ML-HSE06 + spin-orbit coupling gives In0.875Ga0.125As/CdTe on InP(001) (remark: this method failed a lab check) a conduction band offset ΔEc (positive if lower in In₀.₈₇₅Ga₀.₁₂₅As) of 0.84 eV. ML-DFT (r2SCAN) predicts that RbLi₃Er₄Se₈ in Cmm2 has a high-frequency dielectric constant ε∞ of 5.53. ML-r²SCAN+rVV10 gives Cr(110) on scheelite-type CaWO₄(001) (remark: this method failed a lab check) an interfacial work of separation of 1.52 J/m². ML-r²SCAN with HSE06 band edges predicts that oxygen-site fluorine (FO) in Rb₂Ti₆O₁₃ in C2/m (remark: further charges may be stable) has a trap level Et − Ev (0/+) of 3.81 eV. ML-r²SCAN+rVV10 predicts that Cs₂SnCl₆(100) covered by Ag(111) (remark: this method failed a lab check) has an interfacial work of separation of 0.19 J/m². ML-r²SCAN+rVV10 predicts that amorphous Hf59Ca30Ti11 oxide (remark: a learned potential made the glass) has an elastic modulus (E) of 116 GPa. an ML model of the study of a defect (r²SCAN, against HSE06's band edges) gives manganese at an interstitial site (Mnᵢ) in La₂WS₆ in P2₁2₁2₁ (remark: further charges may be stable) a defect formation energy (DFE) with EF at the center of the band gap, under defect-favoring growth conditions of 0.11 eV. ML-DFT (r2SCAN) predicts that the (311) facet of CrCu₄In in F-43m has a work function Φ of 4.31 eV.